## a-SiO2/a-HfO2 heterostructure with a ternary oxide interlayer of 75 cation% Te and 25 cation% Sr
ML-r²SCAN results
remark: a learned potential made the glass; this method failed a lab check; the HfO2 is largely crystalline
threshold-voltage change (ΔV_TH): -0.893 V